ML estimates for real and hypothetical materials (not calculations).

Crystal  Space group  Method  Remark  Result
amorphous 37In2O3·41.1TiO2·21.9TeO2  -  ML-r2SCAN+rVV10  a learned potential made the glass  Young's modulus 95 GPa
tetragonal RuO2 (110)/cubic Lu2O3 (110)  -  ML-r2SCAN+rVV10  this method failed a lab check  work of separation per unit area 1.59 J/m²
(0001)-oriented trigonal KHgAlF6 surface  P-31c, trigonal  ML-r2SCAN+U  -  surface formation energy 0.27 J/m²
tetragonal Ti2AgSe5  I4mm, tetragonal  ML-HSE  -  estimated Eg 0.00 eV